ML-r2SCAN with HSE06 band edges predicts that an YAu/4H-SiC (0001) stack (remark: this method failed a lab check) has an n-type Schottky barrier of 1.39 eV.
ML-r2SCAN with HSE06 band edges gives a LaRh3/c-BN (110) stack (remark: this method failed a lab check) an n-type Schottky barrier of 2.31 eV.
ML-r2SCAN with HSE06 band edges predicts that an Y3Ge5/6H-SiC (000-1) stack (remark: this method failed a lab check) has an n-type Schottky barrier of 2.08 eV.
ML-r2SCAN with HSE06 band edges gives TiGa3 on Si(001) (remark: this method failed a lab check) an n-type Schottky barrier of 0.36 eV.
ML-r2SCAN with HSE06 band edges gives a CaMg2/BAs (001) stack (remark: this method failed a lab check) an n-type Schottky barrier of 1.12 eV.
ML-r2SCAN with HSE06 band edges predicts that an YRh5/SiGe (110) stack (remark: this method failed a lab check) has an n-type Schottky barrier of 0.75 eV.
ML-r2SCAN with HSE06 band edges predicts that a Ni3B/4H-SiC (0001) stack (remark: this method failed a lab check) has an n-type Schottky barrier of 1.41 eV.
ML-r2SCAN with HSE06 band edges predicts that TaPd3 on AlAs(110) (remark: this method failed a lab check) has an n-type Schottky barrier of 0.87 eV.
ML-r2SCAN with HSE06 band edges gives α-FeSi2 on Ge(110) (remark: this method failed a lab check) an n-type Schottky barrier of 0.57 eV.
ML-r2SCAN with HSE06 band edges predicts that a CoSi/GaN (10-10) stack (remark: this method failed a lab check) has an n-type Schottky barrier of 0.82 eV.
ML-r2SCAN with HSE06 band edges gives an Y3Au2/AlN (000-1) stack (remark: this method failed a lab check) an n-type Schottky barrier of 2.12 eV.
ML-r2SCAN with HSE06 band edges predicts that a Sc5Si3/GaSb (100) stack (remark: this method failed a lab check) has an n-type Schottky barrier of 0.27 eV.
ML-r2SCAN with HSE06 band edges gives a Pd2Ge/GaAs (110) stack (remark: this method failed a lab check) an n-type Schottky barrier of 0.69 eV.
ML-r2SCAN with HSE06 band edges predicts that ZrNi on GaAs(110) (remark: this method failed a lab check) has an n-type Schottky barrier of 0.50 eV.
ML-r2SCAN with HSE06 band edges gives a Lu5Si3/GaN (000-1) stack (remark: this method failed a lab check) an n-type Schottky barrier of 0.39 eV.
ML-r2SCAN with HSE06 band edges predicts that a Ru2B3/Si (111) stack, with Pt segregated at the interface (remark: this method failed a lab check) has an n-type Schottky barrier of 0.64 eV.
ML-r2SCAN with HSE06 band edges gives HfZn2 on Ge(110) (remark: this method failed a lab check) an n-type Schottky barrier of 0.47 eV.
ML-r2SCAN with HSE06 band edges gives MoP on SiGe(001) (remark: this method failed a lab check) an n-type Schottky barrier of 0.68 eV.
ML-r2SCAN with HSE06 band edges gives a Mo3Ge/6H-SiC (0001) stack (remark: this method failed a lab check) an n-type Schottky barrier of 0.88 eV.
ML-r2SCAN with HSE06 band edges gives FeNi on BeTe(001) (remark: this method failed a lab check) an n-type Schottky barrier of 2.07 eV.
ML-r2SCAN with HSE06 band edges gives TiSb on 3C-SiC(001) (remark: this method failed a lab check) an n-type Schottky barrier of 0.24 eV.
ML-r2SCAN with HSE06 band edges predicts that a VAu2/4H-SiC (000-1) stack (remark: this method failed a lab check) has an n-type Schottky barrier of 1.15 eV.
ML-r2SCAN with HSE06 band edges gives HfC on Ga2AsSb(110) (remark: this method failed a lab check) an n-type Schottky barrier of 0.03 eV.
ML-r2SCAN with HSE06 band edges predicts that an YIr2/AlGaN2 (10-10) stack (remark: this method failed a lab check) has an n-type Schottky barrier of 2.44 eV.
ML-r2SCAN with HSE06 band edges gives an ErSi/H-terminated diamond (100) stack (remark: this method failed a lab check; 4f levels left out) an n-type Schottky barrier of 3.90 eV.
ML-r2SCAN with HSE06 band edges predicts that Zr on H-terminated diamond(110) (remark: this method failed a lab check) has an n-type Schottky barrier of 4.62 eV.
ML-r2SCAN with HSE06 band edges gives a Re/β-Ga2O3 (-201) stack (remark: this method failed a lab check) an n-type Schottky barrier of 0.26 eV.
ML-r2SCAN with HSE06 band edges gives Co2B on c-BN(110) (remark: this method failed a lab check) an n-type Schottky barrier of 2.94 eV.
ML-r2SCAN with HSE06 band edges gives a Hf3Si2/BP (001) stack (remark: this method failed a lab check) an n-type Schottky barrier of 0.93 eV.
ML-r2SCAN with HSE06 band edges gives TiRh3 on AlN(000-1) (remark: this method failed a lab check) an n-type Schottky barrier of 2.43 eV.
ML-r2SCAN with HSE06 band edges gives a ZrNi/BAs (110) stack (remark: this method failed a lab check) an n-type Schottky barrier of 1.37 eV.
ML-r2SCAN with HSE06 band edges gives TaAl3 on Cd2SeTe(001) (remark: this method failed a lab check) an n-type Schottky barrier of -0.14 eV.